{"compound": "Ba₂Pd₃O₈", "space_group": "R3̄m", "method": "ML-r2SCAN shifted to the HSE06 gap", "index of refraction at 589 nm for light polarized perpendicular to the c-axis": 2.65}
{"compound": "Sr4RaTe5", "space_group": "I4/mmm", "method": "ML-r2SCAN+rVV10 and r2SCAN", "maximum polar-mode LO frequency ω_LO [1/cm]": 162}
{"compound": "La₆GaBi₂SbSe₁₄", "space_group": "P3m1", "method": "ML-r²SCAN", "conduction-band effective mass along c [mₑ]": 0.82}
{"compound": "Pt₂AgY", "space_group": "P4/mmm", "method": "ML-r²SCAN", "stiffness coefficient c44 [GPa]": 68.0}
{"compound": "V2Si4O11", "space_group": "P1", "method": "ML-r2SCAN+U+rVV10", "stiffness coefficient c11 [GPa]": 196}
{"compound": "Y2CdB2O7", "space_group": "P-1", "system": "(001) surface", "method": "ML-r²SCAN", "half the trace of the surface stress tensor (tensile positive) [N/m]": 0.97}
{"compound": "RbTlCaBr₄", "space_group": "P2₁/m", "method": "ML-r2SCAN+U+rVV10", "net magnetization [μB per atom]": 0.000}
{"compound": "AgAu₁₄Sb", "space_group": "P4/mmm", "method": "ML-r²SCAN", "reflectivity at 650 nm [%]": 79.0}
{"compound": "tetragonal HfH₂(112) on top of tetragonal FeF₂(110), fit 3", "method": "ML-r2SCAN+rVV10 with HSE06 band edges", "remark": "this method failed a lab check", "hole barrier height [eV]": 1.85}
{"compound": "Ba₃Cu₃(AsO₄)₄", "space_group": "Aem2", "method": "ML-r2SCAN shifted to the HSE06 gap", "index of refraction n for 589 nm light": 1.78}
{"compound": "cubic LaAlO₃(110)/cubic CaS(100), fit 2", "method": "ML-r2SCAN+rVV10", "interfacial dipole [eV]": 0.17}
{"compound": "Fr₂CeH₆", "space_group": "P321", "method": "ML-r2SCAN shifted to the HSE06 gap", "index of refraction at 589 nm for light polarized perpendicular to the c-axis": 2.00}
{"compound": "La₂NiGeO₆", "space_group": "P2₁/c", "method": "ML-r2SCAN+U and HSE06", "sub-bandgap reflectance": 0.128}
{"compound": "Cd₁₂Te₃Se₈S", "space_group": "R3m", "method": "ML-r²SCAN", "sum of infrared (IR) band intensities [km/mol]": 2898}
{"compound": "TiAlSbPt₆W₄", "space_group": "Cmmm", "method": "ML-r²SCAN", "stiffness coefficient c13 [GPa]": 173}
{"compound": "LiSnSbO₆", "space_group": "P312", "system": "at 300 K", "method": "ML-r²SCAN", "heat-capacity-weighted relative anharmonic linewidth (% of phonon frequency)": 2.64}
{"compound": "BaZnHgF6", "space_group": "P312", "method": "ML-r2SCAN+U shifted to the HSE06 gap", "E_onset (direct absorption, α = 1/μm) [eV]": 5.76}
{"compound": "Au₇Bi", "space_group": "Fm3̄m", "method": "ML-r²SCAN", "mean interband ε″ (800–2500 nm)": 54.4}
{"compound": "Rb2ScNb3O12", "space_group": "C2/m", "method": "ML-r2SCAN shifted to the HSE06 gap", "predicted energy difference ΔE (absorption onset minus band gap) [eV]": 0.248}
{"compound": "Ta3V5Re2B4Br12", "space_group": "C2/m", "method": "ML-r²SCAN", "average sound velocity [km s⁻¹]": 1.73}
{"compound": "Na2CuF4", "space_group": "P21/c", "method": "ML-r²SCAN", "predicted volume deformation potential of the minimum direct band gap [eV]": 0.86}
{"compound": "Pu2ScZr2S6", "space_group": "P-31m", "method": "ML-r²SCAN", "dielectric loss factor ε″ at 633 nm wavelength": 7.5}
{"compound": "Cs₂RbInAs₂", "space_group": "Ibam", "method": "ML-r2SCAN with spin–orbit coupling", "linear spin-splitting coefficient of the conduction band [eV Å]": 0.0000}
{"compound": "RbMgAs", "space_group": "P4/nmm", "method": "ML-r2SCAN shifted to the HSE06 gap", "long-wavelength Δn": 0.059}
{"compound": "SiRh₂", "space_group": "Fd3̄m", "method": "ML-r²SCAN", "ΔH_f (incl. SOC) [eV per atom]": -0.62}
{"compound": "LiPbV₃O₉", "space_group": "P1̄", "method": "ML-r²SCAN", "electronic dipole polarizability [Å³ per formula unit]": 24.2}
{"compound": "IrMg₃", "space_group": "C2/m", "method": "ML-r²SCAN", "interband part of Im ε(ω) at a photon energy of 3 eV": 12.7}
{"compound": "Ca₂PbSe₃", "space_group": "Immm", "method": "ML-r2SCAN+rVV10", "D_calc [g/cm3]": 5.34}
{"compound": "C₁₀H₁₆Li₄N₂O₁₀", "space_group": "P1̄", "method": "ML-r2SCAN+rVV10 and r2SCAN", "wavenumber of the most intense infrared band [1/cm]": 3001}
{"compound": "Rb₃Br₂Cl", "space_group": "P4/mmm", "method": "ML-r2SCAN+rVV10", "energy distance from the lowest conduction band to the next [eV]": 1.06}
{"compound": "C8H12CoN2O4Re", "space_group": "C2", "method": "ML-r2SCAN+rVV10", "valence band DOS mass [mₑ]": 12.5}
{"compound": "Zr₆Al₃PC₃O₂₅", "space_group": "P3c1", "method": "ML-r²SCAN", "energy offset between the first and second valence bands [eV]": 0.003}